| Formula | Symmetry | Method | Plasma frequency [eV] |
|---|---|---|---|
| hexagonal Pt5Ge2 | P6_3cm | ML-DFT-r2SCAN | 2.92 |